Estimates for ideal, clean interfaces

hexagonal YB2(10-11) grown on Td-WTe2(001) / ML-r2SCAN+rVV10 / W_sep: 1.03 J/m^2
cubic Sr3SnO(110) grown on cubic CdTe(110) / ML-r2SCAN+rVV10 (remark: this method failed a lab check: work of separation) / W_sep: 0.9 J/m^2
P-62m Pd2Si(10-10) on P-4m2 AlInP2(100) [zincblende (110)] / ML-r2SCAN+rVV10 (remark: this method failed a lab check: work of separation) / W_sep: 1.92 J/m^2
Fm-3m YH2(111) on Pm-3n Nb3Ge(111) / ML-r2SCAN+rVV10 / W_sep: 2.33 J/m^2
oP10-CrB4(101) grown on tetragonal TmOI(001) / ML-r2SCAN+rVV10 (remark: this method failed a lab check: work of separation) / W_sep: 0.57 J/m^2
cubic Laves phase PrPt2(111) grown on hexagonal SrAg5(0001) / ML-r2SCAN+rVV10 / W_sep: 2.63 J/m^2
tetragonal Sn(110) grown on orthorhombic TlI(111) / ML-r2SCAN+rVV10 (remark: this method failed a lab check: work of separation) / W_sep: 0.35 J/m^2
hexagonal Ti(0001) grown on cubic PbS(111) / ML-r2SCAN+rVV10 (remark: this method failed a lab check: work of separation) / W_sep: 3.01 J/m^2
Ga(010) on a LaScO3(100) substrate / ML-r2SCAN+rVV10 (remark: this method failed a lab check: a work of adhesion's change between two substrates) / W_sep: 1.18 J/m^2
Li(110) on a MoO2(−101) substrate / ML-r2SCAN+rVV10 (remark: this method has passed no lab check, and failed one on pairs that react) / W_sep: 2.45 J/m^2
hexagonal AlB2(0001) grown on tetragonal Hf2Si(101) / ML-r2SCAN+rVV10 / W_sep: 3.79 J/m^2
cubic LuPd(100) grown on hexagonal Nb3S4(11-20) / ML-r2SCAN+rVV10 / W_sep: 2.32 J/m^2
Im-3m Cs(111) on Pm-3m Ni3Si(111) / ML-r2SCAN+rVV10 / W_sep: 1 J/m^2
Pm-3m TiRu(111) on P63/mmc Os(0001) / ML-r2SCAN+rVV10 / W_sep: 4.98 J/m^2
rhombohedral RbLaS2(0001) grown on tetragonal La2O2Te(102) / ML-r2SCAN+rVV10 / W_sep: 0.56 J/m^2
fcc Pt(111) grown on orthorhombic NiSi(011) / ML-r2SCAN+rVV10 / W_sep: 4.05 J/m^2